Estimates for ideal, clean interfaces

Compound	Theory	Remark	Work of separation W$_{sep}$ [J/m²]
film of rhombohedral LiCoO2(0001) on tetragonal Ca4Sb2O(001)	estimated r2SCAN+rVV10	-	1.1
ScNi$_{2}$(111) (Fd$\bar{3}$m)/MgMoN$_{2}$(0001) (P6$_{3}$/mmc) junction	estimated r2SCAN+rVV10	this method failed a lab check: work of separation	4.12
Nb(110)/Ti-terminated PbTiO$_{3}$(100)	estimated r2SCAN+rVV10	this method failed a lab check: a work of adhesion's change between two substrates	2.52
TiSi$_{2}$(010) (Cmcm)/CsPbF$_{3}$(100) (Pm$\bar{3}$m) junction	estimated r2SCAN+rVV10	this method failed a lab check: work of separation	1.46
NbB(010) (Cmcm)/AlN(10$\bar{1}$0) (P6$_{3}$mc) junction	estimated r2SCAN+rVV10	this method failed a lab check: work of separation	2.96
Hf(10$\bar{1}$1) (P6$_{3}$/mmc)/HfSi$_{2}$(021) (Cmcm) junction	estimated r2SCAN+rVV10	-	3.68
YScO$_{3}$(001) (Pnma)/KMgH$_{3}$(110) (Pm$\bar{3}$m) junction	estimated r2SCAN+rVV10	-	1.99
R-3m NaYS2(0001) on P21/m PbTi3O7(001)	estimated r2SCAN+rVV10	-	1.02
PdCoO$_{2}$(0001) (R$\bar{3}$m)/Bi$_{2}$Ir$_{2}$O$_{7}$(110) (Fd$\bar{3}$m) junction	estimated r2SCAN+rVV10	-	3.17
Pnma Ni2Si(100) on P6/mmm YbSi2(10-11)	estimated r2SCAN+rVV10	-	3.01
rhombohedral NaInS2(10-14) on top of orthorhombic LaCrO3(001)	estimated r2SCAN+rVV10	-	0.78
MoN(11$\bar{2}$0) (P6$_{3}$mc)/Sr$_{3}$V$_{2}$O$_{8}$(0001) (R$\bar{3}$m) junction	estimated r2SCAN+rVV10	this method failed a lab check: work of separation	1.89
MgPd(110) (Pm$\bar{3}$m)/Ir$_{2}$P(110) (Fm$\bar{3}$m) junction	estimated r2SCAN+rVV10	-	3.08
Pm-3m RuAl(110) on Pbcn FeAl3Si2(110)	estimated r2SCAN+rVV10	-	3.82
CuAu$_{3}$(110) (Pm$\bar{3}$m)/Pt(110) (Fm$\bar{3}$m) junction	estimated r2SCAN+rVV10	-	4.12
Rh(111) (Fm$\bar{3}$m)/Cu$_{15}$Si$_{4}$(100) (I$\bar{4}$3d) junction	estimated r2SCAN+rVV10	-	3.93
AlAs(110) (F$\bar{4}$3m)/ZnSnAs$_{2}$(100) (I$\bar{4}$2d) junction	estimated r2SCAN+rVV10	-	1.05
Fm-3m Co2MnSn(100) on Fm-3m LaMg3(110)	estimated r2SCAN+rVV10	-	3.25
Ca(110) (Fm$\bar{3}$m)/ScAl$_{3}$(100) (Pm$\bar{3}$m) junction	estimated r2SCAN+rVV10	-	1.7
Pmmn Cu3Al(100) on I-42m Cu2ZnGeSe4(101)	estimated r2SCAN+rVV10	this method failed a lab check: work of separation	1.53
Mo(100) (Im$\bar{3}$m)/MnIr(112) (P4/mmm) junction	estimated r2SCAN+rVV10	-	4.58
AuSn$_{4}$(010) (Ccce)/LaSn$_{3}$(100) (Pm$\bar{3}$m) junction	estimated r2SCAN+rVV10	-	1.38
MoO$_{2}$(100) (P2$_{1}$/c)/Pd$_{2}$Si(11$\bar{2}$1) (P$\bar{6}$2m) junction	estimated r2SCAN+rVV10	-	1.67
Ta$_{2}$Si(101) (I4/mcm)/Ti$_{3}$AlC$_{2}$(0001) (P6$_{3}$/mmc) junction	estimated r2SCAN+rVV10	-	3.99
BiF$_{3}$(101) (Pnma)/CaAgP(10$\bar{1}$0) (P$\bar{6}$2m) junction	estimated r2SCAN+rVV10	-	1.81
Pm-3n Mo3Ge(111) on P6/mmm ThNi2(0001)	estimated r2SCAN+rVV10	-	5.08
Ar(111) (Fm$\bar{3}$m)/FeGa$_{3}$(001) (P4$_{2}$/mnm) junction	estimated r2SCAN+rVV10	-	0.2
Im-3m Li(100) on Pm-3m BaZrO3(110)	estimated r2SCAN+rVV10	this method failed a lab check: work of separation	0.99
MoP$_{2}$(111) (Cmc2$_{1}$)/MgPd(110) (Pm$\bar{3}$m) junction	estimated r2SCAN+rVV10	-	2.4
Ti$_{2}$GaN(0001) (P6$_{3}$/mmc)/YCu$_{5}$(10$\bar{1}$0) (P6/mmm) junction	estimated r2SCAN+rVV10	-	3.66
PbSe(100) (Fm$\bar{3}$m)/GeTe(11$\bar{2}$0) (R3m) junction	estimated r2SCAN+rVV10	-	0.44
Bi(0001)/Y-terminated YB$_{2}$(0001)	estimated r2SCAN+rVV10	this method has passed no lab check, and failed one on pairs that react	1.24